Learned estimates of DFT results (not first-principles results).

AlInN2(010) [wurtzite (10-10)] on LiI(110) | ML-r2SCAN+rVV10 with HSE06 band edges | valence-band edge of AlInN2 above that of LiI: 0.08 eV